Properties predicted by machine learning for real and hypothetical materials (not calculations).

When a N_i center in orthorhombic ordered Mg0.5Zn0.5Se (Pna21, orthorhombic) (defect formation energy minimized over growth conditions) is calculated with ML-r2SCAN+rVV10 with HSE06 band edges (remark: further charges may be stable), the defect formation energy at mid-gap is 3.6 eV.
We ran ML-r2SCAN+rVV10 on cubic MgNa2Br4(310) (Fd-3m, cubic) and found that its ionisation energy is 6.8 eV.
We ran ML-r2SCAN+rVV10 on tetragonal Ni12GaV2Al(110) (I4mm, tetragonal) and found that its electron work function is 4.6 eV.
When the HgZnTe (Hg content 37.5%)/CdSeTe (Te content 25%) interface on InP(001) is calculated with ML-HSE06 with spin–orbit coupling (remark: this method failed a lab check), the conduction-band offset (second layer minus the first layer) is -0.6 eV.
We ran ML-r²SCAN on rhombohedral Ti2CuN3(11-23) (R-3m, rhombohedral) (from the bulk band edges) and found that its ionisation energy is 4.8 eV.
When amorphous SiO2/HfO2 with an oxide layer of 50% Tc and 50% Ce, at 10.9×10¹⁴ cations/cm² is calculated with ML-r²SCAN (remark: a learned potential made the glass; this method failed a lab check; the HfO2 is largely crystalline), the shift in threshold voltage is -0.38 V.
When the BaAu2O4(112)/monoclinic HfO2(11-1) heterojunction is calculated with ML-r2SCAN+rVV10 with HSE06 band edges, the valence-band offset (film minus the substrate) is 0.6 eV.
When NiP2O7 (P-1) is calculated with ML-r2SCAN+U (remark: without LO-TO splitting), the top zone-centre optical mode is 1192 1/cm.
When NiB(010)/trigonal Si3N4(10-10) is calculated with ML-r2SCAN+rVV10 with HSE06 band edges (remark: this method failed a lab check), the n-type SBH is 4.4 eV.
When amorphous Nb37Si14Te49 is calculated with ML-r2SCAN+rVV10 (remark: a learned potential made the glass), the elastic modulus is 43 GPa.
When Zr8Nb15In5N17 (P4mm) is calculated with ML-r²SCAN, the Drude plasma energy ħΩ_p is 3.2 eV.
When monoclinic Th4PSeS2 (P2/m, monoclinic) is calculated with ML-r²SCAN, the predicted band gap is 0.0 eV.
When KLiP2O6 (P21/c) is calculated with ML-r²SCAN, the K_0 is 31 GPa.
We ran ML-r2SCAN+rVV10 on orthorhombic Mg11Ba4Sb10 (Pma2, orthorhombic) (remark: without LO-TO splitting) and found that its top zone-centre optical mode is 298 1/cm.
We ran ML-HSE06 with spin–orbit coupling on the InGaAs (In content 31.25%)/GaAs interface on GaAs(110) (remark: this method failed a lab check) and found that its conduction-band offset (second layer minus the first layer) is 0.2 eV.
We ran ML-r2SCAN+rVV10 on tetragonal Ga2CuNi5(100) (I4/mmm, tetragonal) and found that its electron work function is 4.7 eV.